According to ML-HSE06, BaY2SiN4 in #2 has a predicted band gap of 2.60 eV.

At the ML-r2SCAN level, an In/diamond(001) Schottky junction shows an interface energy E_int of 4.30 J/m2.

According to ML-r2SCAN+rVV10, Ca2MgAsN in P21/m has an isotopically pure average lattice thermal conductivity at 300 K (r2SCAN, BTE) of 4.8 W m-1 K-1.

At the ML-r2SCAN+rVV10 level, Si0.51Te0.37Sb0.07Se0.05 glass (remark: a learned potential made the glass) shows a density ρ of 4.08 g/cm^3.

At the ML-RPBE level, the (103) face of Ag3Au4 in #139 shows a surface formation energy of 0.63 J/m2.

According to ML-r2SCAN+rVV10 with HSE06 band edges, the LaAsTe(100) (Pnma)/CaS(100) (Fm-3m) heterojunction, coincidence cell 2 has a valence band offset ΔEv (positive if lower in CaS) of 2.45 eV.

At the ML-r2SCAN level, crystalline HfAlN2 on amorphous Al2O3 (remark: a learned potential made the glass; this method failed a lab check) shows an effective work function (EWF) of 3.44 eV.

At the ML-r2SCAN+rVV10 level, Ba2La10Sn6As2O5 in #186 shows a formation energy from the elements of -2.00 eV atom⁻¹.